Surrogate-model predictions

| compound | space group | system | functional | remark | result |
|---|---|---|---|---|---|
| diamond cubic Si | Fd-3m | Te on Si's site next to interstitial Mn | ML-HSE06 | shallow levels aren't counted | (+/0) CTL above the VBM 1.13 eV |
| 4H-SiC | P63mc | vanadium (V, which isn't a vacancy) on Si's site next to interstitial vanadium (V, which isn't a vacancy) | ML-estimated HSE06 | - | E_bind for n-type limit, EF = Ec (> 0 is attractive) 1.27 eV |
| β-Ga2O3 | - | complex of a native Ga interstitial and Ta incorporated on the Ga sublattice | ML-predicted HSE06 | - | E_bind for (Ta_Ga-Ga_i)^{•••} formed from Ta_Ga^{•} + Ga_i^{••} (> 0 is attractive) 0.37 eV |
| HfO2 | Pca21 | complex of the H interstitial and the Cr interstitial | ML-estimated HSE06 | shallow levels aren't counted | (0/-) CTL above the VBM 4.12 eV |
| hexagonal La2O3 | - | complex of S incorporated on the O sublattice and Fe incorporated on the La sublattice | ML-HSE06 | shallow levels aren't counted | (8+/6+) CTL above the VBM 0.37 eV |
| zinc-blende GaAs | F-43m | complex of Si incorporated on the Ga sublattice and F incorporated on the As sublattice | ML-estimated HSE06 | shallow levels aren't counted | (-/3-) CTL above the VBM 1.34 eV |
| α-quartz SiO2 | - | complex of S incorporated on the O sublattice and P incorporated on the O sublattice | ML-HSE06 | shallow levels aren't counted | (2+/+) CTL above the VBM 1.47 eV |
| baddeleyite (ZrO2) | - | complex of Sr incorporated on the Zr sublattice and Cd incorporated on the Zr sublattice | estimated HSE06 | - | E_bind for (Cd_Zr-Sr_Zr)′′ formed from Cd_Zr′′ + Sr_Zr^{×} (> 0 is attractive) 1.14 eV |